Surrogate-model predictions:

ML-r²SCAN run on MgPd on AlN(0001) finished: interface energy = 1.99 J/m²
ML-r²SCAN run on NbN on In2AsP(001) finished: interface energy = 0.51 J/m²
ML-r²SCAN run on 6H-SiC(000-1) with a VGe2 overlayer finished: interface energy = 2.05 J/m²
ML-r²SCAN run on TiZn3 on AlN(10-10) finished: interface energy = 1.70 J/m²